These calculated values have been blurred a little, so none is exact.

Using approximate r²SCAN, we find that the donor level (+1/0) above Ev for S at a substitutional site next to Te at a substitutional site in elemental silicon-I is 0.24 eV.
Turning to Ga_Ge or Ga_Si at the interface between Si and the Si0.75Ge0.25(001) substrate (1.66×10¹⁴ atoms/cm²) (remark: the alloy is an ordered stand-in), the approximate HSE partition energy ΔE (in Si − in Si0.75Ge0.25) amounts to 0.13 eV.
Estimated migration energy barrier Em parallel to the (0 0 1) plane for Au interstitial migration in lithium metatantalate (R3c, no. 161, rhombohedral, charge state +1) (remark: The r2SCAN search in 80 sites also met a path whose top is at only about 1.3 eV) (approximate r²SCAN): about 1.17 eV.
The short answer is that the approximate HSE metastable triple donor level (+3/+2) below Ec for a Ga dopant on a Cd site next to a Te vacancy in zinc-blende cadmium(II) telluride (F-43m, no. 216) is 0.93 eV.
With exchange and correlation described by approximate HSE, the binding energy of the complex (neutral pair from neutral constituents, isolated defects minus complex) for C on N's site next to Si on Al's site in wurtzite AlN (P63mc) is about 5.91 eV.
For the donor level (+1/0) above Ev of an O vacancy next to an O vacancy in wurtzite beryllium monoxide (P63mc, no. 186), approximate HSE yields 4.2 eV.
For the TiTc(100) (Pm-3m)/ZnIn2Te4(100) (I-4) interface (remark: this method failed a lab check: a barrier's change between two metals on one substrate), the electron Schottky barrier at the approximate r²SCAN+rVV10 with HSE06 band edges level of theory is about 1.11 eV.
Note that the approximate HSE binding energy of the complex (n-type limit, EF = Ec, isolated defects minus complex) for a Ga dopant on a Hf site next to an O vacancy in ordered Hf0.5Zr0.5O2 (Pc, no. 7, chemically ordered alloy) (remark: some electrons of Ga_Hf(-3) may be the host's own; the host may rearrange around Ga_Hf(-3)) is 1.0 eV.
With the approximate PBE0 functional, the double acceptor level (−1/−2) above Ev for a Be dopant on a Ga site next to a Mg dopant on a Ga site in monoclinic gallium sesquioxide works out to 1.96 eV.
Turning to a Mg dopant on a Si site next to a Cu interstitial defect in alpha-quartz silicon(IV) oxide (P3221, no. 154) (remark: Mg_Si–Cu_i(+1) can rearrange into a lower defect; Mg_Si–Cu_i(0) can rearrange into a lower defect; Mg_Si–Cu_i can rearrange into a lower defect), the approximate PBE0 donor level (+1/0) above Ev amounts to about 1.71 eV.
